Every entry in this file is a machine-learned estimate of what the listed functional would return, not a calculated or measured result. Some random noise has been added.

The trapping energy (energy released when the neutral cluster binds one more neutral interstitial) that ML-predicted HSE06 assigns to a single As4V defect in Si with the Pt_i defect attached is 1.9 eV.
ML-predicted HSE06 neutral-interstitial binding energy for diamond-cubic Ge (Fd-3m) containing the B interstitial attached to a complex of one vacancy and two Mg on adjoining lattice sites: 2.9 eV.
Estimated binding energy (neutral defects, isolated defects minus complex) for the vacancy-Mn pair (V<sub>Ti</sub>–Mn<sub>Ti</sub>) in rutile titanium dioxide (P4<sub>2</sub>/mnm, no. 136) (ML-predicted HSE06): 1.8 eV.
Question: For the Nb(110)-on-YF$_{3}$(010) interface carrying 7.2 atoms/nm² of S (remark: this method failed a lab check: a work of adhesion's change between two substrates), what is the work of adhesion (energy per area to part the interface into relaxed surfaces, leaving the impurity where the energy is lower) in ML-predicted r²SCAN+rVV10? Answer: 0.3 J/m².
Estimated binding energy for neutral pair from neutral constituents (positive means attraction) for substitutional Au on the Ge site complexed with substitutional Nb on the Si site in zinc blende Si$_{0.5}$Ge$_{0.5}$ (an ordered alloy) (ML-predicted HSE06): about 1.53 eV.
Estimated segregation energy (dopant energy at the best interface site minus that inside the semiconductor) for the Bi-on-Si substitution at the SiGe(110) face beneath a layer of Ca (remark: an idealized interface) (ML-predicted r²SCAN): -1.2 eV.
Modelling Cu(001) bonded to polar orthorhombic hafnia-type HfO$_{2}$(110) with F at a dose of 9.6e14 cm^-2 in between (remark: this method failed a lab check: a work of adhesion's change between two substrates) with ML-predicted r²SCAN+rVV10, one finds that the impurity-modified work of separation is 1.60 J/m².
Within the ML-predicted r²SCAN approximation, the interface segregation energy for an interstitial Fe atom at the interface between TaV$_{2}$ (relaxed from COD 1527465) and Si(110) (remark: an idealized interface) takes the value -2.6 eV.
